Surrogate-model predictions

With surrogate HSE06, we obtain for a Ga-on-N antisite paired with vanadium in an interstitial position in α-GaN a complex binding energy ((Ga_{N}-vanadiumᵢ)⁴⁺ from Ga_{N}⁺ + vanadiumᵢ³⁺, > 0 is attractive) of 0.04 eV.

With ML-HSE06, we obtain for a complex of Ba on the Al sublattice and a single Al vacancy at nearest-neighbour separation in wurtzite AlN a binding energy (positive if they attract) (Fermi level at the valence band's top) of 2.4 eV.

Calculations on Cd occupying one Hf site paired with substitutional Ti on the Hf site at nearest-neighbour distance in monoclinic HfO2 with ML-predicted HSE06 yield a Fermi-level-dependent binding energy at the host's own trapped hole's level of 0.11 eV.

Calculations on the F_Ge-Fe_Ge pair in diamond-cubic Ge (Fd-3m) with ML-predicted HSE06 yield a complex binding energy with E_F at the valence band's top of 0.69 eV.

Calculations on the 1NN complex of one Cr atom in an interstitial position with Cr at an interstitial site in diamond cubic Si (Fd-3m) with ML-HSE06 yield a pair binding energy (Cr_i(+1) + Cr_i(+1) → Cr_i–Cr_i(+2)) of 0.21 eV.

With ML-HSE06, we obtain for a complex of zinc on the silicon site and an extra, interstitial fluorine atom in low quartz (SiO2) a pair binding energy (Zn_Si(0) + F_i(+1) → Zn_Si–F_i(+1)) of 1.2 eV.

With ML-estimated HSE, we obtain for a defect pair of a Mg dopant on a Si site and a vanadium dopant on a C site in 4H-carborundum (#186) a pairing energy for Mg_Si (q = -1) + vanadium_C (q = +1) → (Mg_Si–vanadium_C) (q = 0) (positive if bound) of 2.09 eV.

Calculations on the H interstitial immediately neighbouring substitutional Na on the Ga site in crystalline InGaZnO4, with Ga and Zn ordered in rows with estimated HSE06 yield a binding energy of the +1 complex of 0.74 eV.